Please note that all values here are machine-learned estimates of the indicated method's results, not actual calculations or measurements. Some random noise has been added.

Evaluating the separation energy per unit area (after relaxation, impurity kept on the side that minimizes the energy) for a layer of Ni(111) on a substrate of rhombohedral trifluoride-type AlF3(11-20) with a sheet density of 2.9e14 Mn atoms per cm² sandwiched between them (remark: not checked against measurements) with ML-r2SCAN gives 0.8 J/m2.
What does ML-r2SCAN give for the work of separation of Ba(110)/Y-ended aluminium diboride-type YB2(11-21) with an amount of S equivalent to 0.43 ML between film and substrate (remark: not checked against measurements)? about 0.87 J/m2.
Q: What is the ML-r2SCAN+rVV10 work of separation (relaxed separated slabs minus the joined interface, per unit area, with the impurity on its preferred side) for Ta(110) on corundum-type Al2O3(11-20) with O at 7.0 atoms per nm² trapped beneath the film (remark: this method failed a lab check: a work of adhesion's change between two substrates)? A: 2.61 J/m2.
Result for NiAl(110) deposited over 3.6e14 atoms/cm² of Zr on Sc-ended ScB2(11-21) (aluminium diboride structure) (remark: this method has passed no lab check, and failed one on pairs that react), ML-r2SCAN+rVV10 level, relaxed interfacial work of separation: 3.1 J/m².
For reference, the ML-r2SCAN relaxed work of adhesion for the Os(0001)/TaN(10-11) (ε-TaN structure) interface with 6.3e14 Cl atoms per square centimetre (remark: not checked against measurements) is 0.01 J/m2.
In ML-r2SCAN+rVV10, the relaxed separation energy per unit area associated with Rh(001) on HfO2(100) (polar orthorhombic hafnia structure) with H at 6.9 atoms per nm² trapped beneath the film (remark: this method failed a lab check: a work of adhesion's change between two substrates) is 1.4 J/m².
Modelling Sn(100) in contact with C54-type TiSi2(010) across an interface containing F at an areal density of 5.7 nm^-2 (remark: not checked against measurements) with ML-r2SCAN, one finds that the work of separation (relaxed, with the impurity staying on whichever surface gives the lower energy) is 0.5 J/m².
For reference, the ML-r2SCAN work of separation (relaxed separated slabs minus the joined interface, per unit area, with the impurity on its preferred side) for Mo-ended CuAl2-type Mo2B(001) coated with W(110), with 4.9 atoms/nm² of Cr at the boundary (remark: not checked against measurements) is 4.6 J/m2.
ML-r2SCAN predicts the relaxed work of separation (impurity left on the energetically preferred surface) for an overlayer of Al(001) on C49-type HfSi2(111) with 9.2e14 atoms/cm² of N at the buried interface (remark: not checked against measurements) to be about 1.3 J/m2.
The value we adopt for the ML-r2SCAN work of adhesion (energy per area to part the interface into relaxed surfaces, leaving the impurity where the energy is lower) of Ag(111) in contact with LaAlO3(10-14) (rhombohedral perovskite structure) across an interface containing 4.9 atoms/nm² of F (remark: not checked against measurements) is 1.5 J/m2.
The short answer is that the ML-r2SCAN+rVV10 relaxed adhesion energy (work per area to split the interface, minimized over which surface keeps the impurity) for Ag(001) bonded to fluorite-type CaF2(111) with Cl at an areal density of 9.0 nm^-2 in between (remark: this method failed a lab check: a work of adhesion's change between two substrates) is 0.55 J/m2.
Evaluating the relaxed separation energy per unit area for Sb(0001) on fluorite-type CoSi2(111) with O at 10.0 atoms per nm² trapped beneath the film (remark: this method has passed no lab check, and failed one on pairs that react) with ML-r2SCAN+rVV10 gives 0.50 J/m².
The ML-r2SCAN number for the relaxed film-substrate work of separation of the interface between Fe(110) and caesium chloride-type RuSi(110) containing a sheet density of 2.8e14 F atoms per cm² (remark: not checked against measurements) is about 3.4 J/m².
With exchange and correlation described by ML-r2SCAN+rVV10, the relaxed separation work for the interface between Sn(100) and TiSi2(010) (C54 structure) containing 4.9 atoms/nm² of Cl (remark: this method has passed no lab check, and failed one on pairs that react) is 0.7 J/m2.
